Estimates for ideal, clean interfaces

Compound; Method; Remark; Result
tetragonal In (101) with a hexagonal Nb3Se4 (11-20) overlayer; surrogate r2SCAN+rVV10; -; work per unit area to separate the interface into two free surfaces 0.76 J m⁻²
trigonal ZrS2 (0001) with a 6H SiC (0001)A overlayer; surrogate r2SCAN+rVV10; -; work per unit area to separate the interface into two free surfaces 0.91 J m⁻²
rhombohedral Ga2O3 (01-12) with an orthorhombic Sr2Si (001) overlayer; surrogate r2SCAN+rVV10; -; work per unit area to separate the interface into two free surfaces 1.53 J m⁻²
hexagonal Zr5Al3C (10-11) with a hexagonal YB2 (10-10) overlayer; surrogate r2SCAN+rVV10; -; work per unit area to separate the interface into two free surfaces 4.64 J m⁻²
NiAl (110) deposited on Mo2B (101) (CuAl2 structure); surrogate r2SCAN+rVV10; this method has passed no lab check, and failed one on pairs that react; reversible work per unit area to separate the interface into two free surfaces 3.67 J m⁻²
orthorhombic BaZnOS (110) with a cubic Cu (110) overlayer; surrogate r2SCAN+rVV10; this method failed a lab check: work of separation; work per unit area to separate the interface into two free surfaces 1.66 J m⁻²
orthorhombic TiB (101) with a hexagonal Tc (10-11) overlayer; surrogate r2SCAN+rVV10; -; work per unit area to separate the interface into two free surfaces 5.06 J m⁻²
Cu3Au(111) on ThO2(110) (fluorite structure); surrogate r2SCAN+rVV10; this method failed a lab check: a work of adhesion's change between two substrates; reversible work per unit area to separate the interface into two free surfaces 1.03 J m⁻²
Pm-3n Nb3Sn(110) on I4/mcm Fe2B(001); surrogate r2SCAN+rVV10; -; work per unit area to separate the interface into two free surfaces 4.61 J m⁻²
orthorhombic Y3Ge4 (001) with a hexagonal Cd (10-10) overlayer; surrogate r2SCAN+rVV10; -; work per unit area to separate the interface into two free surfaces 1.62 J m⁻²
orthorhombic La4O4Se3 (100) with a cubic ThSe (100) overlayer; surrogate r2SCAN+rVV10; this method failed a lab check: work of separation; work per unit area to separate the interface into two free surfaces 1.19 J m⁻²
cubic Rb2Te (111) with a hexagonal ThNi2 (10-11) overlayer; surrogate r2SCAN+rVV10; this method failed a lab check: work of separation; work per unit area to separate the interface into two free surfaces 0.54 J m⁻²
tetragonal Dy2O2Te (101) with an orthorhombic SnS (100) overlayer; surrogate r2SCAN+rVV10; -; work per unit area to separate the interface into two free surfaces 0.54 J m⁻²
cubic RuAl (110) with a cubic BaNbO3 (100) overlayer; surrogate r2SCAN+rVV10; -; work per unit area to separate the interface into two free surfaces 2.42 J m⁻²
RuAl(110) on Si2N2O(010) (sinoite structure); surrogate r2SCAN+rVV10; this method failed its lab check; reversible work per unit area to separate the interface into two free surfaces 2.3 J m⁻²
cubic Pt (111) with a cubic NdTe (100) overlayer; surrogate r2SCAN+rVV10; -; work per unit area to separate the interface into two free surfaces 2.81 J m⁻²
orthorhombic LaYO3 (110) with a cubic Pb (111) overlayer; surrogate r2SCAN+rVV10; this method failed a lab check: work of separation; work per unit area to separate the interface into two free surfaces 0.69 J m⁻²
tetragonal NiSi3P4 (100) with a rhombohedral Cr2O3 (01-12) overlayer; surrogate r2SCAN+rVV10; -; work per unit area to separate the interface into two free surfaces 0.97 J m⁻²
tetragonal Ba2SnO4 (001) with a rhombohedral KErS2 (10-14) overlayer; surrogate r2SCAN+rVV10; -; work per unit area to separate the interface into two free surfaces 0.96 J m⁻²
orthorhombic GdGaO3 (100) with a tetragonal Si3Ge (112) [diamond structure (110)] overlayer; surrogate r2SCAN+rVV10; -; work per unit area to separate the interface into two free surfaces 1.99 J m⁻²
cubic DyNiSb (110) with a tetragonal Ta2Ni (110) overlayer; surrogate r2SCAN+rVV10; this method failed a lab check: work of separation; work per unit area to separate the interface into two free surfaces 3.41 J m⁻²
tetragonal Ca2ZnN2 (001) with an orthorhombic V2C (110) overlayer; surrogate r2SCAN+rVV10; this method failed a lab check: work of separation; work per unit area to separate the interface into two free surfaces 2.45 J m⁻²
orthorhombic CuTe (001) with a cubic ZrIr3 (100) overlayer; surrogate r2SCAN+rVV10; -; work per unit area to separate the interface into two free surfaces 2.25 J m⁻²
Pm-3m MgAg(100) on I4/mmm Gd2BiO2(001); surrogate r2SCAN+rVV10; -; work per unit area to separate the interface into two free surfaces 1.86 J m⁻²
trigonal CaMg2Bi2 (0001) with a cubic PrMg (111) overlayer; surrogate r2SCAN+rVV10; this method failed a lab check: work of separation; work per unit area to separate the interface into two free surfaces 1.42 J m⁻²
tetragonal NiF2 (101) with a cubic Pt (111) overlayer; surrogate r2SCAN+rVV10; this method failed a lab check: work of separation; work per unit area to separate the interface into two free surfaces 0.93 J m⁻²
orthorhombic OsP2 (010) with an orthorhombic W2C (101) overlayer; surrogate r2SCAN+rVV10; this method failed a lab check: work of separation; work per unit area to separate the interface into two free surfaces 3.36 J m⁻²
tetragonal Ti3Ge (101) with a rhombohedral PdCoO2 (0001) overlayer; surrogate r2SCAN+rVV10; -; work per unit area to separate the interface into two free surfaces 5.48 J m⁻²
orthorhombic Y4C5 (010) with a cubic PrHg (110) overlayer; surrogate r2SCAN+rVV10; -; work per unit area to separate the interface into two free surfaces 2.05 J m⁻²
Fm-3m Ir(100) on Fm-3m KH(110); surrogate r2SCAN+rVV10; this method failed a lab check: work of separation; work per unit area to separate the interface into two free surfaces 1.81 J m⁻²
P4/mcc TaTe4(100) on P3121 GaPO4(10-12); surrogate r2SCAN+rVV10; this method failed a lab check: work of separation; work per unit area to separate the interface into two free surfaces 0.42 J m⁻²
cubic C (111) with a cubic KCl (100) overlayer; surrogate r2SCAN+rVV10; -; work per unit area to separate the interface into two free surfaces 0.38 J m⁻²